In place of calculations or measurements, all entries below give a machine-learned model's estimate of what the named method would yield. Some random noise has been added.

Method: ML-estimated r2SCAN; property: work of separation after relaxation; structure: β-gallia-type gallium oxide (100) coated with bismuth(0001), with Al at a dose of 1.1e15 cm^-2 at the boundary (remark: not checked against measurements); value: 0.21 J/m2.
Within the ML-estimated r2SCAN approximation, the bulk-to-interface transfer energy (dopant energy at the best interface site minus that in the semiconductor) for the S interstitial at the junction of Hf5Si3 (Mn5Si3 type) and germanium(100) (remark: an idealized interface) takes the value -2.2 eV.
With ML-estimated r²SCAN+rVV10, the relaxed adhesion energy (work per area to split the interface, minimized over which surface keeps the impurity) for rhodium(111) bonded to magnesium fluoride (101) with P at 4.9 atoms per nm² in between (remark: this method failed a lab check: a work of adhesion's change between two substrates) is 0.4 J/m2.
Within the ML-estimated r²SCAN+rVV10 approximation, the relaxed work of separation (impurity left on the energetically preferred surface) for polar orthorhombic hafnia-type zirconia(210) coated with niobium(110), with H at an areal density of 2.6 nm^-2 at the boundary (remark: this method failed a lab check: a work of adhesion's change between two substrates) takes the value about 1.6 J/m2.
